None of the values below was calculated or measured; each is a machine-learned estimate of what the named method would yield. Some random noise has been added.

Entry for Re(0001) on Ta-ended CuAl2-type Ta2B(001) with a sheet density of 2.0e14 B atoms per cm² where the two meet (remark: this method has passed no lab check, and failed one on pairs that react): surrogate r2SCAN+rVV10 relaxed work of separation (cost per unit area of detaching the film, with the impurity on the more favourable face) = 5.5 J/m².
At the surrogate r2SCAN level, the energy of segregation (dopant at the optimal interface site minus dopant in the semiconductor) for F at an interstitial site at an interface site in the WNi4/Si(111) stack (remark: an idealized interface) is -1.26 eV.
The table lists the surrogate r2SCAN interface segregation energy for a single Cu interstitial where amorphous Ba0.8La0.2O1.1 meets Si(001) (remark: an idealized interface; a learned potential made the glass) as -0.02 eV.
For the relaxed interfacial work of separation for Ag(001) on paratellurite-type TeO2(101) with 1.0e15 Cl atoms per square centimetre trapped beneath the film (remark: not checked against measurements), the surrogate r2SCAN value is 0.0 J/m².
Surrogate r2SCAN | one S atom in place of a host Si atom placed at the HfRh (relaxed from COD 1522742)-on-Si(111) interface (remark: an idealized interface) | best-site segregation energy | -2.2 eV
Q: What is the surrogate r2SCAN segregation energy (energy change on moving the dopant from inside the semiconductor to its most stable interface site) for the ZrSi2 (C49)/Ge(001) interface with an interstitial Nb atom (remark: an idealized interface)? A: about -2.7 eV.
Estimated neutral complex binding energy for a single Al interstitial with As occupying one Ga site as its nearest neighbour in Ga2O3 (surrogate HSE06): 1.02 eV.
The predicted pair stabilization energy (energy saved by combining two neutral defects into a neutral complex) for a single Hf adatom as a nearest neighbour of an added Fe atom on top of the layer in monolayer WS2, using surrogate HSE06, is 2.7 eV.
The surrogate r2SCAN result for the relaxed work of separation (cost per unit area of detaching the film, with the impurity on the more favourable face) of an overlayer of Sb(0001) on CoSi(001) (FeSi structure) with Mg at a coverage of 2.00 ML at the buried interface (remark: not checked against measurements) is 1.5 J/m².
The predicted interface segregation energy (lowest-energy interface site minus semiconductor bulk site) for interstitial Co sitting between the LaGe film and the SiGe(110) surface (remark: an idealized interface), using surrogate r2SCAN, is -1.3 eV.
For the Ta interstitial sitting between the PdAs2 film and the Si(001) surface (remark: an idealized interface), the surrogate r2SCAN energy of segregation (dopant at the optimal interface site minus dopant in the semiconductor) is about -2.5 eV.
Surrogate HSE06 | one Sn atom in place of a host Si atom with Pd at a site normally held by Ge as its nearest neighbour in SiGe | binding energy (neutral pair relative to its separate neutral parts, positive if bound) | 0.25 eV
For the binding energy (separated minus paired, all defects neutral) of C on the Si sublattice next to N substituting for Ge in SiGe, surrogate HSE06 yields 0.7 eV.
As for the Sn(100)/β-silicon nitride-type Si3N4(0001) interface with 1.25 ML of Zr (remark: not checked against measurements), the work of separation after relaxation with surrogate r2SCAN comes out at about 2.52 J/m².
For a system consisting of Ca(001) bonded to WC-ended W2C(110) (ζ-Fe2N structure) with Al at 12.5 atoms per nm² in between (remark: this method has passed no lab check, and failed one on pairs that react), the surrogate r2SCAN+rVV10 relaxed work of separation is 2.1 J/m2.
Checked the surrogate HSE06 binding energy (cost of moving the two defects far apart, all species neutral) for the 1NN complex of substitutional Bi on the O site with Cr substituting for Al in θ-Al2O3 and got about 1.5 eV.
For the neutral binding energy (referenced to the two isolated neutral defects, positive if pairing is favoured) of the first-neighbour pair formed by Ge occupying one Si site and an interstitial Ta atom in 4H-SiC, surrogate HSE06 yields 0.9 eV.
In surrogate HSE06, the pairing energy (isolated neutral defects minus neutral pair, positive if bound) associated with a defect pair in SiGe (F-43m) with S at an interstitial site next to Se occupying one Ge site is 1.46 eV.
